Output of a DFT surrogate for real and hypothetical materials.

Calculations on CaIr2B (I41/amd) with ML-r2SCAN meta-GGA yield an elastic constant (C44) of 47.6 GPa.
With ML-r2SCAN meta-GGA, we obtain for Y4Mg3Co2 (P2/m) an elastic constant (C44) of 31.6 GPa.
Calculations on ordered Sc2Al2Si0.125Sn0.875 (P-3) with ML-r2SCAN meta-GGA yield an elastic constant (C44) of 52.4 GPa.
With ML-r2SCAN meta-GGA, we obtain for Ti2GaC (R-3m) an elastic constant (C44) of 97.0 GPa.
Calculations on CuTa2S6 (P42/mnm) with ML-r2SCAN meta-GGA yield an elastic constant (C44) of 22.0 GPa.
With ML-r2SCAN+rVV10, we obtain for C10H8CdN6O2 (P21/c) an elastic constant (C44) of 7.4 GPa.
With ML-r2SCAN meta-GGA, we obtain for ordered TiAl0.5Ga0.5NiRh (P4/mmm) an elastic constant (C44) of 110.4 GPa.
Calculations on Y4AgZn (P4/mmm) with ML-r2SCAN meta-GGA yield an elastic constant (C44) of 39.0 GPa.